The following values are all machine-learning estimates of the named functional's results, rather than calculations or measurements. Some random noise has been added.

Within the surrogate r2SCAN approximation, the segregation energy (best interface site versus semiconductor bulk, negative values favour pile-up) for an interface between amorphous La0.8Si0.2O1.6 and Si(001) containing Ga substituting for Si (remark: an idealized interface; a learned potential made the glass) takes the value 0.06 eV.
The attachment energy (one extra neutral interstitial joining a neutral cluster, positive if bound) obtained with surrogate HSE06 for the complex formed when an extra Na atom between lattice sites joins the vacancy-centred BiV cluster in silicon is 1.8 eV.
The surrogate r2SCAN data give the segregation energy (best interface site versus semiconductor bulk, negative values favour pile-up) for the FeB4/SiGe(001) heterointerface hosting an interstitial W atom (remark: an idealized interface) as -2.33 eV.
Method: surrogate r2SCAN; property: solute segregation energy (energy with the dopant at its preferred interface site less that with it in the semiconductor); structure: an extra S atom between lattice sites at the interface between Re and Ge(001) (remark: an idealized interface); value: -2.2 eV.
The surrogate HSE06 functional places the binding energy (separated minus paired, all defects neutral) for θ-Al2O3 with vanadium occupying one Al site sitting right next to an interstitial Zr atom at 3.7 eV.
Surrogate HSE06 | a single Cu interstitial with a single Au interstitial as its nearest neighbour in ZnO | binding energy (drop in energy from two distant neutral defects to one neutral pair) | 1.29 eV
For the capture energy (drop in energy on adding one neutral interstitial to the neutral cluster) of the complex formed when interstitial Mo joins the Ga3V cluster in silicon, surrogate HSE06 yields 2.21 eV.
With exchange and correlation described by surrogate HSE06, the neutral binding energy (referenced to the two isolated neutral defects, positive if pairing is favoured) for silicon with S at an interstitial site sitting right next to substitutional Ag on the Si site is 1.5 eV.
For a system consisting of a single Pt interstitial at the Si(001) face beneath a layer of TaGe2 (remark: an idealized interface), the surrogate r2SCAN segregation energy (minimum dopant energy over interface sites minus its energy within the semiconductor) is about -2.38 eV.
Checked the surrogate r2SCAN segregation energy for a single Ta interstitial at the Sb (arsenic type)/Si(001) interface (remark: an idealized interface) and got -0.8 eV.
Note on an extra Cu atom between lattice sites sitting between the Y3Si5 (AlB2 type with ordered vacancies) film and the Ge(110) surface (remark: an idealized interface): interface segregation energy (lowest-energy interface site minus semiconductor bulk site) with surrogate r2SCAN is -2.3 eV.
The value we adopt for the surrogate HSE06 binding energy (separated minus paired, all defects neutral) of a pair of adjacent defects in SiGe (F-43m) comprising B occupying one Ge site and Au occupying one Ge site is 0.82 eV.
The relaxed film-substrate work of separation for Ti-ended 211 MAX-type Ti2AlN(0001) coated with K(110), with a sheet density of 4.4e14 N atoms per cm² at the boundary (remark: this method has passed no lab check, and failed one on pairs that react), according to surrogate r2SCAN+rVV10, is 1.3 J/m2.
Within surrogate HSE06, the pair stabilization energy (energy saved by combining two neutral defects into a neutral complex) for an extra Mn atom between lattice sites and a single Ta interstitial side by side in GaAs (F-43m) comes to 1.8 eV.
Surrogate r2SCAN puts the interface segregation energy (lowest-energy interface site minus semiconductor bulk site) for an interstitial C atom where NiSi meets Ge(001) (remark: an idealized interface) at -1.9 eV.
With surrogate r2SCAN, the relaxed adhesion energy (work per area to split the interface, minimized over which surface keeps the impurity) for K(110) in contact with LaB6(111) (calcium hexaboride structure) across an interface containing Zr at a dose of 9.4e14 cm^-2 (remark: not checked against measurements) is 0.7 J/m2.
